Wherever a method is named below, the value is a machine-learned estimate of what it would give, not a calculation or measurement. Some random noise has been added.

The surrogate r2SCAN data give the segregation energy (negative when the best interface site is more stable than a site inside the semiconductor) for interstitial molybdenum at an interface site in the WGe2/Ge(111) stack (remark: an idealized interface) as about -2.6 eV.
For the Pt/Si(100) interface with the chlorine interstitial (remark: an idealized interface), surrogate r2SCAN gives the interfacial dopant segregation energy as -3.45 eV.
Going by surrogate r2SCAN, the best-site segregation energy (interface minus semiconductor interior) for the tantalum interstitial at an interface site in the Ta0.7La0.3O2.2/Si(100) stack (remark: an idealized interface; a learned potential made the glass) should be -0.37 eV.
Based on surrogate r2SCAN, the best-site segregation energy (interface minus semiconductor interior) for an interstitial manganese atom at an interface site in the Lu/Si(100) stack (remark: an idealized interface) is estimated at -2.6 eV.
With the surrogate r2SCAN functional, the dopant segregation energy (positive if the dopant prefers the semiconductor interior to every interface site) for the Se_Si substitutional defect at the Na (bcc)/Si(110) interface (remark: an idealized interface) works out to about -2.5 eV.
In the case of interstitial sodium at the interface of Ge(100) with an overlayer of YGe (CrB type) (remark: an idealized interface), the interfacial segregation energy (energy at the preferred interface site, taking the semiconductor interior as zero) from surrogate r2SCAN is -1.6 eV.
The surrogate r2SCAN functional places the segregation energy per atom (most stable interface position minus a position inside the semiconductor) for substitutional beryllium placed at the Y3Si5-on-SiGe(100) interface (remark: an idealized interface) at about -1.9 eV.
Our surrogate r2SCAN estimate of the interfacial dopant segregation energy for zirconium at an interstitial site at the buried interface of VN-covered Si(110) (remark: an idealized interface) is about -2.0 eV.
Note on hydrogen at an interstitial site at the interface of Zr3Cu4Si2 on Si(110) (remark: an idealized interface): interfacial segregation energy (energy at the preferred interface site, taking the semiconductor interior as zero) with surrogate r2SCAN is about -1.5 eV.
We report the surrogate r2SCAN interfacial dopant segregation energy for the Rh2Si/Si(110) interface with a single ruthenium interstitial (remark: an idealized interface) as -2.56 eV.
Applied to an extra gold atom between lattice sites at the Si(100) face beneath a layer of LaCu2 (remark: an idealized interface), surrogate r2SCAN gives the bulk-to-interface segregation energy as -3.2 eV.
For reference, the surrogate r2SCAN segregation energy (energy change on moving the dopant from inside the semiconductor to its most stable interface site) for an interface between La and Ge(111) containing an extra nickel atom between lattice sites (remark: an idealized interface) is about -3.13 eV.
